## Cu2 Se3 Ti1 (space group C2/m), Mg at the Cu position, in the growth that favours it most
ML-r2SCAN with HSE06 band edges results
remark: further charges may be stable
defect formation energy with E$_{F}$ halfway between the VBM and CBM: 0.90 eV

## As1 Gd5 Pd2 (space group I4/mcm), (102) surface
ML-r2SCAN results
vacuum work function: 3.13 eV

## amorphous Mg79Al12Si9 oxide
ML-r2SCAN results
remark: a learned potential made the glass
formation energy per atom: -2.85 eV per atom

## F6 Pb1 Ra1 (space group R$\bar{3}$)
ML-r2SCAN results
ε(0): 9.1

## Cu3RhSi2 (space group Pmc21)
ML-r2SCAN results
B$_{0}$: 174 GPa

## Ir1 Ti4 Zn1 (space group P4/mmm)
ML-r2SCAN results
ω$_{p}$: 3.29 eV

## interface of Al$_{0.1875}$Ga$_{0.8125}$As$_{0.625}$P$_{0.375}$ with AlAs$_{1-x}$P$_{x}$ (x = 0.3125), coherently strained to (001)-oriented In$_{0.625}$Ga$_{0.375}$P
ML-HSE06 with spin–orbit coupling results
remark: this method failed a lab check
VBO (Al$_{0.1875}$Ga$_{0.8125}$As$_{0.625}$P$_{0.375}$ − AlAs$_{0.6875}$P$_{0.3125}$): 0.46 eV

## As2 S1 Sc3 Si1 Y1 (space group P$\bar{4}$m2)
ML-r2SCAN+rVV10 results
ω$_{p}$: 2.28 eV

## Ba1 Bi6 O20 P4 (space group P$\bar{1}$), Li at the Ba position
ML-r2SCAN with HSE06 band edges results
remark: further charges may be stable
transition level ε(0/-1) measured from the VBM: 0.90 eV

## Sc8CP3Se3 (space group R-3m)
ML-r2SCAN results
modulus of rigidity (G): 63 GPa

## Al1 C2 Zr3 (space group P6$_{3}$/mmc), single Al ↔ Zr site swap, charge: 0
ML-r2SCAN results
E$_{f}$ (close antisite pair): 3.31 eV

## amorphous Al73La18Zr9 oxide
ML-r2SCAN results
remark: a learned potential made the glass
dielectric constant κ (static): 13.0

## F6 Gd1 In1 (space group I$\bar{4}$2m)
ML-r2SCAN results
effective mass of holes: 5.0 m0

## Ca1 Mn1 S2 (space group R$\bar{3}$m)
ML-r2SCAN results
effective mass of holes: 1.35 m0

## Zn24Ga24AsO24N23 (space group Cm)
ML-HSE06 results
estimated bandgap energy: 1.63 eV

## In0.375Al0.625Sb/GaSb on GaSb(001)
ML-HSE06 with spin–orbit coupling results
remark: this method failed a lab check
VBO (In$_{0.375}$Al$_{0.625}$Sb − GaSb): -0.15 eV

## Pbcn FeAl3Si2(001) on Fm-3m CaO(100)
ML-r2SCAN+rVV10 with HSE06 band edges results
remark: this method failed a lab check
Schottky barrier to the conduction band: 1.08 eV

## BP(110)–Mg$_{2}$Y interface
ML-r2SCAN with HSE06 band edges results
remark: this method failed a lab check
Schottky barrier to the conduction band: 1.34 eV

## Ca1 Cs1 Cu4 P4 (space group P4/mmm), (100) surface
ML-r2SCAN results
meta-GGA (r2SCAN) adsorption energy for *O: -0.78 eV

## R-3m Ba2NF(10-14) on R-3m TlSbTe2(10-11)
ML-r2SCAN+rVV10 with HSE06 band edges results
VBO (Ba$_{2}$NF − TlSbTe$_{2}$): -0.46 eV

## BaNb$_{4}$O$_{6}$(001)/YGa$_{2}$(10$\bar{1}$1) interface
ML-r2SCAN+rVV10 results
remark: this method failed a lab check
separation work: 1.30 J m⁻²

## Ir1 La2 O6 (space group P4$_{2}$/mnm)
ML-r2SCAN results
effective mass of holes: 3.9 m0

## Hf$_{0.53}$Ta$_{0.29}$Al$_{0.13}$Zr$_{0.05}$O$_{2.08}$ glass
ML-r2SCAN results
remark: a learned potential made the glass
dielectric constant κ (static): 17.9

## O-terminated diamond(100)–Ti$_{3}$SiC$_{2}$ interface
ML-r2SCAN with HSE06 band edges results
remark: this method failed a lab check
Schottky barrier to the conduction band: 3.66 eV

## cubic LaAlO$_{3}$(100) with a SnSe$_{2}$(0001) overlayer, lattice match 2
ML-r2SCAN+rVV10 with HSE06 band edges results
VBO (SnSe$_{2}$ − LaAlO$_{3}$): 0.37 eV

## K1 N16 Si8 Ti1 W3 (space group P$\bar{6}$m2)
ML-r2SCAN results
modulus of rigidity (G): 56 GPa

## Si$_{0.48}$Ti$_{0.34}$Y$_{0.18}$O$_{1.91}$ glass
an ML model of a learned potential results
density (d): 3.35 g/cm3

## K2 O10 Y2 Zr3 (space group C2)
ML-r2SCAN results
directionally averaged lattice thermal conductivity κ$_{l}$ at 300 K for a monoisotopic composition (Peierls–Boltzmann equation, r2SCAN): 2.94 W m-1 K-1

## Y2Mo3O12 (space group Pba2), (110) surface
an ML model of the study of adsorption in HSE06 (starting from r2SCAN's structures) results
HSE06 adsorption energy of H: 0.42 eV

## Al3 Pt2 Y2 (space group C2/m)
ML-r2SCAN results
estimated bandgap energy: 0.00 eV

## PtCoO$_{2}$(0001)/CaF$_{2}$(110) interface
ML-r2SCAN+rVV10 with HSE06 band edges results
remark: this method failed a lab check
Schottky barrier to the conduction band: 3.06 eV

## ordered Ti$_{0.5}$Zr$_{0.5}$Zn (space group I4/m)
ML-r2SCAN results
B$_{0}$: 112 GPa